Estimated by a model fitted to DFT

3C-SiC, Al_Si substitution paired with interstitial fluorine; ML-estimated HSE06; binding energy of the 0 complex 1.02 eV
wurtzite ZnO, Al on Zn's site next to Re on Zn's site; surrogate HSE06; association energy for Al_Zn(+1) + Re_Zn(+1) → Al_Zn–Re_Zn(+2) -0.5 eV